This document contains no calculations or measurements, only machine-learned estimates of what each named method would give. Some random noise has been added.

The short answer is that the estimated r2SCAN segregation energy (dopant energy at the best interface site minus that inside the semiconductor) for interstitial Hf at the interface that SiGe(110) forms with Lu (remark: an idealized interface) is about -2.5 eV.
The value we adopt for the estimated r2SCAN segregation energy (negative when the best interface site is more stable than a site inside the semiconductor) of the Ti interstitial at an interface site in the Co/Si(001) stack (remark: an idealized interface) is about -1.2 eV.
With the estimated r2SCAN functional, the segregation energy (final minus initial energy as the dopant leaves the semiconductor interior for the best interface site) for the TaGe2/Si(110) interface with one H atom in an interstitial position (remark: an idealized interface) works out to -1.7 eV.
Evaluating the dopant segregation energy (best interface site relative to the semiconductor interior, negative if the interface is preferred) for Sb on the Ge sublattice at the interface of Ca5Si3 on Ge(001) (remark: an idealized interface) with estimated r2SCAN gives -1.19 eV.
The estimated r2SCAN data give the best-site segregation energy for the Nb/Ge(001) interface with N at an interstitial site (remark: an idealized interface) as -4.70 eV.
Estimated r2SCAN predicts the energy of segregation (dopant at the optimal interface site minus dopant in the semiconductor) for an interstitial Cl atom sitting between the Ta5Si3 film and the Ge(001) surface (remark: an idealized interface) to be about -2.9 eV.
Here the segregation energy (dopant energy at the best interface site minus that inside the semiconductor) for an interstitial Al atom at the interface of NbAl3 on Si(001) (remark: an idealized interface) is given by estimated r2SCAN as -1.3 eV.
Density functional theory with estimated r2SCAN puts the dopant segregation energy (positive if the dopant prefers the semiconductor interior to every interface site) for Sb occupying one Si site at the interface of V3Pd on Si(111) (remark: an idealized interface) at -0.8 eV.
According to estimated r2SCAN, the segregation energy per dopant atom for the S interstitial placed at the Os-on-Si(110) interface (remark: an idealized interface) equals about -2.17 eV.
The segregation energy (minimum dopant energy over interface sites minus its energy within the semiconductor) obtained with estimated r2SCAN for W5Si3 (W5Si3 type) on Si(111) with substitutional Zn at the interface (remark: an idealized interface) is -1.8 eV.
